{"formula": "zirconium niobium nitride Zr4NbN4", "sg": "I4/m", "case": "(310) surface", "xc": "ML-DFT (r2SCAN)", "surface energy γ [J/m^2]": 1.70}
{"formula": "CaBe2Te3", "sg": "Cc", "case": "(101) surface", "xc": "ML-r2SCAN+rVV10", "surface energy γ [J/m^2]": 0.44}